# Estimates from a network trained on simulations

monoclinic promethium tantalum chloride Pm2Ta3Cl9 in #12 / ML-r²SCAN+rVV10 / electron effective mass m* 4 m_e
triclinic potassium calcium beryllium bromide K3CaBe3Br8 in #1 / ML-r²SCAN+rVV10 / electron effective mass m* 0.5 m_e